Values estimated by a neural network (not calculations):

[ML-r2SCAN+rVV10 with HSE06 band edges] HfPdSn (110) [F-43m] on top of Rb2PtS2 (011) [Immm]: valence band offset of the film with respect to the substrate = 1.55 eV